Estimates, from a fitted model

# ML-estimated bandgap [eV]; ML-estimated average atomic volume [Å³]; ML-estimated Debye temperature [K]
Gd0.7Er0.3ZnAsO: 1.64 17.6 291
Dy4Ti(SO)4: 0.96 17.3 330
RbKZrSe3: 1.87 32 169
InP0.87Sb0.13 (space group F-43m): 1.04 26 279
HfMn2Te2S2: 0.94 24 204
Cs4MgSi3Ni3Se12: 1.21 29 164
Zn0.3Cd0.7S: 2.68 23 246
Cs2Cr3Se3O16: 1.99 16.0 271
Cd2Ga0.99In0.01AgS4: 2.23 23 231
Cs2Hg3(SnS4)2: 2.60 29 147
NdCrRbO5: 2.25 16.7 286
BaSiAg2Te4: 1.30 31 149
KB3P2O10: 7.81 11.7 522
Ge1.3Sn0.7Bi2Te5: 0.27 31 162
Fe0.06SiRu0.94: 0.24 12.8 508
La2Tl2Sb2S9: 1.83 26 201
K2NaNbS4 (space group Fddd): 3.06 28 204
GaSb0.21As0.79: 0.95 24 321
Ga2Ge0.06Si0.94PbSe6: 2.17 26 194
Sn0.91Ca0.09Se: 0.82 27 202
SiHg2Se4: 1.61 26 170
Cu0.1Li0.9GaO2: 3.06 10.6 520
SrSnCu2Se4: 1.59 25 218
Sr2.85Ba0.15Mn2O7: 1.57 12.8 461
KSmGeS4: 3.10 26 224
Ta6VSb3O25: 3.47 13.4 418
CeV2InO8: 2.11 14.0 381
Co0.05Fe0.95NiPO5: 2.47 10.6 542
Cs2FeAgBr6: 1.50 32 141
Cs6K2MnTe3Se2: 2.40 44 118
Dy(GaS2)3: 2.77 22 288
InSe0.99S0.01: 1.32 29 172